Surrogate-model predictions

Formula, Functional, Remark, Result
Pm-3m PrMg(111) on I4/mcm W5Si3(110), ML-r2SCAN+rVV10, -, interface separation energy 3.02 J m-2
cobalt monogermanide (100) deposited on cobalt distannide (101), ML-r2SCAN+rVV10, -, interface separation energy 2.22 J m-2
I41md TaAs(103) on Pm-3m BaMoO3(110), ML-r2SCAN+rVV10, -, interface separation energy 1.01 J m-2
yttrium nitride (100) deposited on platinum(II) sulfide (101), ML-r2SCAN+rVV10, -, interface separation energy 1.45 J m-2
indium(001) deposited on Sb₂Te(0001), ML-r2SCAN+rVV10, -, interface separation energy 0.5 J m-2
nickel ditelluride (0001) deposited on palladium(111), ML-r2SCAN+rVV10, -, interface separation energy 2.29 J m-2
diiron boride (211) deposited on body-centered cubic tungsten(110), ML-r2SCAN+rVV10, -, interface separation energy 5.18 J m-2
SnF₃(100) deposited on cubic strontium zirconate (100), ML-r2SCAN+rVV10, -, interface separation energy 1.65 J m-2
iridium oxide (100) deposited on chromium monoboride (010), ML-r2SCAN+rVV10, -, interface separation energy 4.25 J m-2
Cmcm Pd3S(001) on I-42m Cu2CdGeTe4(110), ML-r2SCAN+rVV10, this method failed a lab check: work of separation, interface separation energy 1.72 J m-2
P42/nmc ZrO2(001) on P-31m CdAs2O6(10-11), ML-r2SCAN+rVV10, -, interface separation energy 0.95 J m-2
LaRh(010) deposited on Ti₅Al₂C₃(0001), ML-r2SCAN+rVV10, -, interface separation energy 2.63 J m-2
scandium(0001)/lanthanum gallate (010) stack, ML-r2SCAN+rVV10, this method failed a lab check: a work of adhesion's change between two substrates, work of interfacial separation per unit area 4.84 J m-2
cesium chloride (100) deposited on potassium hexafluorosilicate (110), ML-r2SCAN+rVV10, -, interface separation energy 0.29 J m-2
Fm-3m Rh(110) on I4/mcm Fe2B(101), ML-r2SCAN+rVV10, -, interface separation energy 4.31 J m-2
P63/mcm Y5Ge3(0001) on F-43m AlSb(111)B, ML-r2SCAN+rVV10, this method failed a lab check: work of separation, interface separation energy 1.98 J m-2